Compound  Symmetry  Functional  Reflectance below the gap
LiInHf2O6  Pmc21  ML-DFT-HSE06  0.11
LiRbHPO3  C2  ML-r2SCAN and r2SCAN+rVV10  0.046